Learned estimates of DFT results

Calculations on Fe₃Al₂Si₃(001) (P1̄) on TiO₂(110) (P4₂/mnm), fit 2 with ML-r²SCAN+rVV10 with HSE06 band edges yield a valence offset (film less substrate) of 2.81 eV.
With ML-r²SCAN+rVV10 with HSE06 band edges, we obtain for CsS(011) (Immm) on HfSe₃(001) (P2₁/m), fit 2 a valence offset (film less substrate) of 0.25 eV.
With ML-r²SCAN+rVV10 with HSE06 band edges, we obtain for BN(0001) (P6₃/mmc) on Ag₂BaS₂(0001) (P3̄m1) a valence offset (film less substrate) of -1.68 eV.
Calculations on SrMoO₄(001) (I4₁/a) on ZrMo₂O₈(201̄) (C2/c) with ML-r²SCAN+rVV10 with HSE06 band edges yield a valence offset (film less substrate) of -0.09 eV.
With ML-r²SCAN+rVV10 with HSE06 band edges, we obtain for Fm-3m LiCl(100) on F-43m BP(110) a valence offset (film less substrate) of -2.34 eV.
Calculations on CdF₂(111) (Fm3̄m) on LaSF(001) (P4/nmm) with ML-r²SCAN+rVV10 with HSE06 band edges yield a valence offset (film less substrate) of -3.07 eV.
With ML-r²SCAN+rVV10 with HSE06 band edges, we obtain for P-31m CdAs2O6(10-10) on R-3m Sb2Te2Se(0001) a valence offset (film less substrate) of -4.41 eV.
Calculations on P-1 Ca2V2O7(001) on Pnma Ca2Ge(100) with ML-r²SCAN+rVV10 with HSE06 band edges yield a valence offset (film less substrate) of -4.30 eV.
With ML-r²SCAN+rVV10 with HSE06 band edges, we obtain for NaBr(100) (Fm3̄m) on BaO(100) (Fm3̄m) a valence offset (film less substrate) of -1.51 eV.
With ML-r²SCAN+rVV10 with HSE06 band edges, we obtain for SnF₃(100) (Fm3̄m) on TiO₂(101) (P4₂/mnm) a valence offset (film less substrate) of 0.04 eV.
With ML-r²SCAN+rVV10 with HSE06 band edges, we obtain for Fd-3m ZnRh2O4(111) on Fd-3m Ge(100) a valence offset (film less substrate) of -1.78 eV.
Calculations on Pb₂O₃(101̄) (P2₁/c) on SrTiO₃(100) (Pm3̄m) with ML-r²SCAN+rVV10 with HSE06 band edges yield a valence offset (film less substrate) of 0.41 eV.
Calculations on I41/a HfGeO4(112) on R-3m Ba2PCl(10-14) with ML-r²SCAN+rVV10 with HSE06 band edges yield a valence offset (film less substrate) of -3.13 eV.
Calculations on RbCl(100) (Fm3̄m) on HfO₂(001) (P4₂/nmc) with ML-r²SCAN+rVV10 with HSE06 band edges yield a valence offset (film less substrate) of 0.80 eV.
Calculations on SrCN₂(011̄2) (R3̄m) on HfZrO₄(001) (P2₁) [ferroelectric hafnia (100)], fit 2 with ML-r²SCAN+rVV10 with HSE06 band edges yield a valence offset (film less substrate) of 1.56 eV.
Calculations on Cu₂HgSiSe₄(010) (Pmn2₁) on BeSiN₂(010) (Pna2₁) with ML-r²SCAN+rVV10 with HSE06 band edges yield a valence offset (film less substrate) of 1.85 eV.